C2/c Bi2Se3O10(100) on Fddd Sc2Se3(001) by ML-r²SCAN+rVV10 with HSE06 band edges → valence offset (film less substrate) -3.1 eV
film of InSb(110) on YNiSb(110) by ML-r²SCAN+rVV10 with HSE06 band edges → valence offset (film less substrate) -0.4 eV
film of K₂PtCl₆(100) on La₂GeI₂(0001) by ML-r²SCAN+rVV10 with HSE06 band edges → valence offset (film less substrate) -1.5 eV
Pnnm FeAs2(010) on I4/mmm Ba4As2O(001) by ML-r²SCAN+rVV10 with HSE06 band edges → valence offset (film less substrate) -0.5 eV
P42/mnm TiO2(110) on F-43m TmNiSb(110), fit 2 by ML-r²SCAN+rVV10 with HSE06 band edges (remark: 4f levels left out) → valence offset (film less substrate) -3.0 eV
film of rhombohedral Ga₂O₃(0001) on rhombohedral MoS₂(0001) by ML-r²SCAN+rVV10 with HSE06 band edges → valence offset (film less substrate) -1.4 eV
R3c BiFeO3(11-20) on Pbca PdSe2(001) by ML-r²SCAN+rVV10 with HSE06 band edges → valence offset (film less substrate) -1.8 eV
film of tetragonal BaTiO₃(110) on MgAl₂O₄(110) by ML-r²SCAN+rVV10 with HSE06 band edges → valence offset (film less substrate) 0.5 eV
film of Te(10-10) on rhombohedral Ga₂O₃(0001) by ML-r²SCAN+rVV10 with HSE06 band edges → valence offset (film less substrate) 2.5 eV
film of BaNiO₃(10-10) on Y₃TaO₇(110) by ML-r²SCAN+rVV10 with HSE06 band edges → valence offset (film less substrate) -0.3 eV
film of ZnSb(100) on cubic ZnS(100), coincidence cell 2 by ML-r²SCAN+rVV10 with HSE06 band edges → valence offset (film less substrate) 1.8 eV
film of AgInO₂(01-12) on CaI₂(0001) by ML-r²SCAN+rVV10 with HSE06 band edges → valence offset (film less substrate) 1.0 eV
film of BaSnF₆(01-12) on Bi₂Se₃(0001) by ML-r²SCAN+rVV10 with HSE06 band edges → valence offset (film less substrate) -5.2 eV
film of BaO(100) on XeIF₇(001) by ML-r²SCAN+rVV10 with HSE06 band edges → valence offset (film less substrate) 2.9 eV
film of cubic CuI(110) on SrMg₂Bi₂(0001), coincidence cell 2 by ML-r²SCAN+rVV10 with HSE06 band edges → valence offset (film less substrate) -1.2 eV
film of NaCl(110) on HfSiTe₄(010) [Cmc2₁] by ML-r²SCAN+rVV10 with HSE06 band edges → valence offset (film less substrate) -3.0 eV
film of cubic ZrO₂(111) on Ba₂ZnSb₂(010) by ML-r²SCAN+rVV10 with HSE06 band edges → valence offset (film less substrate) -4.2 eV
Fm-3m BaO(100) on R-3m Ca2PI(0001) by ML-r²SCAN+rVV10 with HSE06 band edges → valence offset (film less substrate) 1.2 eV
film of CaI₂(0001) on BaAu₂P₄(111) by ML-r²SCAN+rVV10 with HSE06 band edges → valence offset (film less substrate) -2.6 eV
film of YN(100) on HfS₃(001) by ML-r²SCAN+rVV10 with HSE06 band edges → valence offset (film less substrate) 1.4 eV
film of SrO(100) on 6H SiC(0001)B by ML-r²SCAN+rVV10 with HSE06 band edges → valence offset (film less substrate) -2.3 eV
film of BaNiF₆(11-20) on InGa₃N₄(010) [wurtzite (11-20)] by ML-r²SCAN+rVV10 with HSE06 band edges → valence offset (film less substrate) -3.1 eV
film of ScNiSb(110) on monoclinic HfO₂(10-1) by ML-r²SCAN+rVV10 with HSE06 band edges → valence offset (film less substrate) 4.1 eV
film of tetragonal GeO₂(101) on Bi₂O₂Se(103) by ML-r²SCAN+rVV10 with HSE06 band edges → valence offset (film less substrate) -2.2 eV